Calculated results with some random noise added

| Crystal | Symmetry | Case | Method | Result |
|---|---|---|---|---|
| α-SnO | - | vacancy of O next to a vacancy of O | approximate HSE06 | +2/0 thermodynamic level (from VBM) 0.87 eV |
| bixbyite In2O3 | - | W_In-O_i pair | approximate HSE06 | ε(+3/+1) − E_V 0.39 eV |
| LaAlO3 | R-3c | migration of interstitial Cr, rhombohedral, charge +2, unpaired electrons: 4 | approximate r2SCAN | migration barrier (in all three dimensions) 1.61 eV |
| β-Ga2O3 | - | Ca_Ga substitution | approximate HSE06 | transition level above valence band (0/-1) 0.52 eV |